Properties predicted by machine learning for possibly hypothetical materials

ML-DFT (r2SCAN) gives an amorphous SiO2/HfO2 gate stack with 50% Dy–50% Sn oxide dipole layer (remark: a learned potential made the glass; this method failed a lab check; the HfO2 is largely crystalline) a gate threshold voltage shift of -0.201 V. ML-DFT (r2SCAN) gives an amorphous SiO2/HfO2 gate stack with 75% U–25% Nd oxide dipole layer (remark: a learned potential made the glass; this method failed a lab check; the HfO2 is largely crystalline) a gate threshold voltage shift of -0.237 V. ML-DFT (r2SCAN) predicts that a-SiO2/a-HfO2 (oxide layer: 50% Ag + 50% Lu, 10.9×10¹⁴ cations/cm²) (remark: a learned potential made the glass; this method failed a lab check; the HfO2 is largely crystalline) has a gate threshold voltage shift of -0.804 V. ML-DFT (r2SCAN) predicts that an amorphous SiO2/HfO2 gate stack with 75% Ge–25% Ga oxide dipole layer (remark: a learned potential made the glass; this method failed a lab check; the HfO2 is largely crystalline) has a gate threshold voltage shift of -0.006 V. ML-DFT (r2SCAN) predicts that a-SiO2/a-HfO2 (Sc oxide layer, 3.6×10¹⁴ cations cm⁻²) (remark: a learned potential made the glass; this method failed a lab check; the HfO2 is largely crystalline) has a gate threshold voltage shift of -0.118 V. ML-DFT (r2SCAN) predicts that a-SiO2/a-HfO2 (Ag oxide layer, 10.9×10¹⁴ cations cm⁻²) (remark: a learned potential made the glass; this method failed a lab check; the HfO2 is largely crystalline) has a gate threshold voltage shift of -0.945 V. ML-DFT (r2SCAN) predicts that an amorphous SiO2/HfO2 gate stack with 75% In–25% Y oxide dipole layer (remark: a learned potential made the glass; this method failed a lab check; the HfO2 is largely crystalline) has a gate threshold voltage shift of -0.210 V. ML-DFT (r2SCAN) gives a-SiO2/a-HfO2 (oxide layer: 50% Ba + 50% Na, 10.9×10¹⁴ cations/cm²) (remark: a learned potential made the glass; this method failed a lab check; the HfO2 is largely crystalline) a gate threshold voltage shift of -1.499 V.